{"compound": "BaGa₂In₂Ir₂Po₂", "space_group": "Cmmm", "system": "neutral missing Ir atom, Ir-rich", "method": "ML-r²SCAN", "formation energy [eV]": 1.56}
{"compound": "B₂Fe₅SiW₂", "space_group": "P4/mbm", "system": "neutral missing Fe atom, Fe-rich", "method": "ML-r²SCAN", "formation energy [eV]": 1.53}
{"compound": "Au₅Pd₆Pr₃", "space_group": "Pmmn", "system": "neutral missing Pd atom, Pd-rich", "method": "ML-r²SCAN", "formation energy [eV]": 0.90}
{"compound": "HfZr5C4", "space_group": "C2/m", "system": "neutral Hf vacancy, Hf-rich", "method": "ML-r²SCAN", "formation energy [eV]": 5.53}
{"compound": "Co₃HgNi₈O₃₂P₈", "space_group": "P1", "system": "neutral missing Ni atom, Ni-rich", "method": "ML-r2SCAN+U", "formation energy [eV]": 4.02}
{"compound": "Zr4Si2H9", "space_group": "P-1", "system": "neutral Zr vacancy, Zr-rich", "method": "ML-r²SCAN", "formation energy [eV]": 2.61}
{"compound": "Bi₂DyRh₃S₃", "space_group": "Aea2", "system": "neutral missing S atom, S-rich", "method": "ML-r²SCAN", "formation energy [eV]": 2.52}
{"compound": "NiAlCrO4", "space_group": "Pnma", "system": "neutral O vacancy, O-rich", "method": "ML-r2SCAN+U", "formation energy [eV]": 5.71}